Rough figures, taken from calculations and perturbed at random

Compound; Case; Method; Remark; E_b ((Lu_Hf-Li_i)[2-] from Lu_Hf[-] + Li_i[-], energy cost of separating the pair) [eV]
monoclinic HfO2; Li interstitial neighboring Lu on the Hf site (Li_i–Lu_Hf); approximate HSE06 hybrid DFT; "some electrons of Lu_Hf–Li_i(-2) may be the host's own; some electrons of Li_i(-1) may be the host's own"; 0.36